Estimates only: a machine-learned model predicted what each named method would give, and no value below is a calculation or measurement. Some random noise has been added.

We consider substitutional Te at the interface that Si(100) forms with CaPb<sub>3</sub> (remark: an idealized interface), for which the estimated r²SCAN segregation energy per atom (most stable interface position minus a position inside the semiconductor) is -2.22 eV.
For the Zn interstitial at the plane of contact between Y<sub>3</sub>Si<sub>5</sub> and SiGe(110) (remark: an idealized interface), the dopant segregation energy (best interface site relative to the semiconductor interior, negative if the interface is preferred) expected from estimated r²SCAN is about -2.06 eV.
The estimated r²SCAN functional places the dopant segregation energy (best interface site relative to the semiconductor interior, negative if the interface is preferred) for one Fe atom in an interstitial position at the buried interface of CoSi<sub>2</sub> (fluorite type)-covered SiGe(110) (remark: an idealized interface) at about -2.92 eV.
Going by estimated r²SCAN, the segregation energy (final minus initial energy as the dopant leaves the semiconductor interior for the best interface site) for substitutional C on the Si site located at the Si(100)/Ti (hcp) boundary (remark: an idealized interface) should be -1.9 eV.
Note that the estimated r²SCAN segregation energy (energy change on moving the dopant from inside the semiconductor to its most stable interface site) for Be at a site normally held by Si at the interface between Ta<sub>2</sub>B and Si(100) (remark: an idealized interface) is -2.36 eV.
The value we adopt for the estimated r²SCAN minimum segregation energy (interface minus semiconductor interior, at the most favourable site) of one Cl atom in an interstitial position placed at the HfRh<sub>3</sub> (relaxed from COD 1537856)-on-Si(110) interface (remark: an idealized interface) is about -3.85 eV.
In estimated r²SCAN, the segregation energy (minimum dopant energy over interface sites minus its energy within the semiconductor) associated with the Cr (bcc)/Si(100) heterointerface hosting an extra B atom between lattice sites (remark: an idealized interface) is -3.4 eV.
Going by estimated r²SCAN, the interface segregation energy (referenced to the dopant inside the semiconductor, negative if the best interface site attracts it) for an interface between V<sub>3</sub>Si (A15) and SiGe(100) containing one H atom in an interstitial position (remark: an idealized interface) should be -1.8 eV.
With estimated r²SCAN, the interface segregation energy (referenced to the dopant inside the semiconductor, negative if the best interface site attracts it) for the AuCu/Si(100) heterointerface hosting a substitutional As atom (remark: an idealized interface) is about -0.71 eV.
The estimated r²SCAN result for the interfacial segregation energy of As occupying one Si site located at the Si(111)/V<sub>3</sub>Ge (relaxed from COD 1538974) boundary (remark: an idealized interface) is about -0.91 eV.
For Li at an interstitial site at the interface between a-Sc<sub>0.6</sub>La<sub>0.4</sub>O<sub>1.5</sub> and Si(100) (remark: an idealized interface; a learned potential made the glass), the best-site segregation energy expected from estimated r²SCAN is about -2.6 eV.
For the bulk-to-interface transfer energy (dopant energy at the best interface site minus that in the semiconductor) for As occupying one Si site at the interface of Nb<sub>3</sub>Ge on Si(111) (remark: an idealized interface), the estimated r²SCAN value is -0.87 eV.
Property: interfacial dopant segregation energy; system: interstitial Sc at the junction of TiAl<sub>3</sub> and Si(111) (remark: an idealized interface); estimated r²SCAN value: -2.2 eV.
At the estimated r²SCAN level, the segregation energy (best interface site versus semiconductor bulk, negative values favour pile-up) for Ge occupying one Si site sitting between the a-La<sub>2</sub>O<sub>3</sub> film and the Si(100) surface (remark: an idealized interface; a learned potential made the glass) is about 0.22 eV.
In the estimated r²SCAN description of one P atom in place of a host Ge atom located at the Ge(110)/Hf<sub>5</sub>Si<sub>3</sub> boundary (remark: an idealized interface), the dopant segregation energy (best interface site relative to the semiconductor interior, negative if the interface is preferred) is about -2.02 eV.
With exchange and correlation described by estimated r²SCAN, the segregation energy (negative when the best interface site is more stable than a site inside the semiconductor) for one Zn atom in an interstitial position at the interface of Ge(111) with an overlayer of YRh<sub>5</sub> (relaxed from COD 1523668) (remark: an idealized interface) is -1.87 eV.
Estimated segregation energy (best interface site versus semiconductor bulk, negative values favour pile-up) for an extra Cl atom between lattice sites at the buried interface of Sr<sub>5</sub>Si<sub>3</sub> (relaxed from COD 8101453)-covered SiGe(100) (remark: an idealized interface) (estimated r²SCAN): about -5.7 eV.
The estimated r²SCAN number for the best-site segregation energy (interface minus semiconductor interior) of interstitial W where ErSi meets Si(110) (remark: an idealized interface) is -1.6 eV.
